Compound	Space group	Case	Method	Remark	Result
TiB(210) (FeB type)/Rh(001) interface	-	-	ML-r²SCAN+rVV10	this method failed a lab check	ideal work of separation (W$_{sep}$) 5.47 J m-2
Cs2SnAs2	Ibam	(211) surface	ML-r2SCAN	-	valence band maximum below the vacuum level 2.61 eV